These calculated values have been blurred a little, so none is exact

Q: What does approximate HSE06 give for Al in place of one Hf atom paired with a Sr_Hf substitution in monoclinic HfO2 [P21/c]?
A: The pair binding energy at total charge -3 is 0.08 eV.

Task: estimate the approximate HSE06 result for the 1NN complex of the Sn_Ga substitutional defect with a vacancy on the In sublattice in InGaZnO4 [P2/m] (an ordered alloy) (remark: Sn_Ga–v_In(0) can rearrange into a lower defect; Sn_Ga–v_In can rearrange into a lower defect; the host may rearrange around v_In(0)).
Answer: binding energy (positive if they attract) (between neutral defects) 2.09 eV